Estimates for ideal, clean interfaces

1. hexagonal TaB2(10-11) on hexagonal LiPd(10-11): ML-estimated r2SCAN+rVV10 work per unit area to separate the interface into two free surfaces 2.5 J/m^2
2. Sr2TiO4(001) (K2NiF4 structure) with a Be(0001) overlayer: ML-estimated r2SCAN+rVV10 (remark: this method failed a lab check: a work of adhesion's change between two substrates) reversible work per unit area to separate the interface into two free surfaces 1.12 J/m^2